Surrogate-model predictions

compound  space group  case  method  remark  E(3-/5-) - E_VBM [eV]
monoclinic hafnium oxide  P21/c  F-C pair (FO–CHf)  surrogate DFT-HSE06  shallow levels aren't counted  5.27